crystal & symmetry & functional & states at Fermi level [per eV per atom] \\
\hline
Ag3Cr4Se8 & Imm2 & ML-DFT (r2SCAN) & 0.331 \\
Ni6Zn2CN & P4/mmm & ML-DFT (r2SCAN) & 0.62 \\
HfBeHgC & No. 194 & ML-r2SCAN+rVV10 & 0.231 \\
YMo$_2$SiC & No. 63 & ML-DFT (r2SCAN) & 0.435 \\
Sr3Mg7Zn2 & P1 & ML-DFT (r2SCAN) & 0.573 \\
Pd$_5$Ir$_2$Zn & No. 123 & ML-DFT (r2SCAN) & 1.08 \\
TiTaZn$_2$ & No. 123 & ML-DFT (r2SCAN) & 0.474 \\
Ca$_2$Zn$_4$In$_3$Al & No. 115 & ML-DFT (r2SCAN) & 0.342 \\